Estimates, from a fitted model

compound | ML-estimated C33 [GPa]
H2O2Sr: 36
Mg0.0218Ca0.0073Hf0.029Al0.942N: 340
hexagonal AlAu2 (space group P6_3/mmc): 200
KSb3: 33
hexagonal F2 (space group P6_3/mmc): 11
AlAs0.1P0.9O4: 90